## C8H7BrO2 (P21)
ML-r²SCAN results
ionic contribution to the dielectric constant: 1.0

## copper molybdenum oxide Cu4Mo5O17 (P-1)
ML-r²SCAN results
ionic contribution to the dielectric constant: 9

## As4 Ba3 O13 (C2/c)
ML-r²SCAN results
ionic contribution to the dielectric constant: 7

## Ag2 B5 Cu3 N2 Se5 Te3 (P-3m1)
ML-r²SCAN results
ionic contribution to the dielectric constant: 2.2